# Surrogate-model predictions for real and hypothetical materials (not simulated directly)

Compound; Method; Remark; Result
Sr0.5Pb0.5Sn0.75Ti0.25O3/KTa0.5Nb0.5O3 on SrTiO3(001); an ML model of a dielectric-dependent hybrid + SOC; this method failed a lab check; Ec(KTa0.5Nb0.5O3) - Ec(Sr0.5Pb0.5Sn0.75Ti0.25O3) -1.5 eV
BaZr0.75Ti0.25O3/YGaO3 interface (substrate: Sr0.5Pb0.5ZrO3(001)); an ML model of a dielectric-dependent hybrid + SOC; this method failed a lab check; Ec(YGaO3) - Ec(BaZr0.75Ti0.25O3) 1.0 eV
NaSbO3/YLuO3 interface (substrate: Sr0.5Pb0.5HfO3(001)); an ML model of a dielectric-dependent hybrid + SOC; this method failed a lab check; Ec(YLuO3) - Ec(NaSbO3) 3.9 eV
β-In0.25Ga1.75O3/β-AlIn0.5Ga0.5O3 interface (substrate: β-Al0.75In0.5Ga0.75O3(010)); an ML model of a dielectric-dependent hybrid + SOC; this method failed a lab check; Ec(β-AlIn0.5Ga0.5O3) - Ec(β-In0.25Ga1.75O3) 0.3 eV
LaAl0.25Ga0.75O3/PbTi0.25Ge0.75O3 interface (substrate: SrTiO3(001)); an ML model of a dielectric-dependent hybrid + SOC; this method failed a lab check; Ec(PbTi0.25Ge0.75O3) - Ec(LaAl0.25Ga0.75O3) -2.1 eV
NaSbO3/YLuO3 interface (substrate: LaInO3(001)); an ML model of a dielectric-dependent hybrid + SOC; this method failed a lab check; Ec(YLuO3) - Ec(NaSbO3) 3.9 eV
KNbO3/K0.5Ag0.5TaO3 interface (substrate: SrTiO3(001)); an ML model of a dielectric-dependent hybrid + SOC; this method failed a lab check; Ec(K0.5Ag0.5TaO3) - Ec(KNbO3) 0.8 eV
PbTi0.25Ge0.75O3/GaInO3 interface (substrate: SrTiO3(001)); an ML model of a dielectric-dependent hybrid + SOC; this method failed a lab check; Ec(GaInO3) - Ec(PbTi0.25Ge0.75O3) 0.3 eV
β-Al1.25Ga0.75O3/β-Al0.5In0.5GaO3 on β-Ga2O3(−201); an ML model of a dielectric-dependent hybrid + SOC; this method failed a lab check; Ec(β-Al0.5In0.5GaO3) - Ec(β-Al1.25Ga0.75O3) -0.9 eV
β-AlIn0.25Ga0.75O3/β-Al1.5Ga0.5O3 interface (substrate: β-Al1.25In0.5Ga0.25O3(001)); an ML model of a dielectric-dependent hybrid + SOC; this method failed a lab check; Ec(β-Al1.5Ga0.5O3) - Ec(β-AlIn0.25Ga0.75O3) 0.7 eV
β-In0.25Ga1.75O3/β-Al0.5In0.5GaO3 on β-Al1.5In0.25Ga0.25O3(010); an ML model of a dielectric-dependent hybrid + SOC; this method failed a lab check; Ec(β-Al0.5In0.5GaO3) - Ec(β-In0.25Ga1.75O3) 0.1 eV
BaSn0.25Ti0.75O3/CaSn0.5Ge0.5O3 interface (substrate: LaGaO3(001)); an ML model of a dielectric-dependent hybrid + SOC; this method failed a lab check; Ec(CaSn0.5Ge0.5O3) - Ec(BaSn0.25Ti0.75O3) 0.6 eV